Compound & Symmetry & Functional & Incompressibility [GPa] \\
\hline
tetragonal Hf$_{3}$B$_{2}$ & P4/mbm & ML-DFT-PBEsol & 175 \\
monoclinic CaSi(PO$_{4}$)$_{2}$ & C2/m & ML-DFT-r2SCAN & 102 \\
monoclinic Tl$_{3}$PaSn$_{2}$S$_{6}$ & C2/m & ML-r²SCAN+rVV10 & 40.9 \\
orthorhombic Pt$_{3}$P & Cmcm & ML-DFT-r2SCAN & 219 \\
Ba4GeP4 & Cmc21 & ML-r²SCAN+rVV10 & 41.0 \\
PrYSb2 & R-3m & ML-r²SCAN+rVV10 & 62 \\
triclinic Ga$_{2}$CuSeO$_{6}$ & P1 & ML-r²SCAN+U & 130 \\
Y2Rh4AlB4 & Fmm2 & ML-DFT-r2SCAN & 182 \\
tetragonal Mg$_{3}$Al$_{2}$Ga$_{4}$ & P4$_{2}$/mnm & ML-r²SCAN+rVV10 & 62 \\
tetragonal PbZrO$_{4}$ & P$\bar{4}$ & ML-DFT-r2SCAN & 157 \\
monoclinic FePd$_{4}$N$_{8}$ & C2/m & ML-DFT-r2SCAN & 138 \\
tetragonal Ba$_{5}$Au$_{2}$O$_{8}$ & I4/mmm & ML-DFT-r2SCAN & 86 \\
WMoCr2C4 & R-3m & ML-DFT-r2SCAN & 293 \\
rhombohedral HgW$_{3}$Te$_{6}$ & R$\bar{3}$ & ML-DFT-r2SCAN & 28.2 \\
rhombohedral Pd$_{3}$Sn$_{2}$S$_{2}$ & R$\bar{3}$m & ML-DFT-r2SCAN & 77 \\
monoclinic NaMn$_{7}$Nb$_{2}$C$_{9}$ & P2/m & ML-DFT-r2SCAN & 152 \\